Surrogate-model predictions for known or invented materials

At the ML-r2SCAN meta-GGA level, Ti$_7$Re(CO$_3$)$_{16}$ [P$\bar{1}$] shows an effective mass of a hole (m*$_h$) of 20 m0.

At the ML-r2SCAN+U+rVV10 level, CH4Fe(CH3)O(PO4) [P21] shows an effective mass of a hole (m*$_h$) of 32 m0.